compound & space group & theory & average electron effective mass [mₑ] \\
\hline
C10H13Br2N & Fdd2, orthorhombic & ML-r2SCAN+rVV10 & 5.6 \\
SrP2F12 & P-1, triclinic & ML-r2SCAN+rVV10 & 0.69 \\
V2CoIrGe2 & Pm & ML-r2SCAN & 0.48 \\
C18H20N6O10 & C2, monoclinic & ML-r2SCAN+rVV10 & 9.3 \\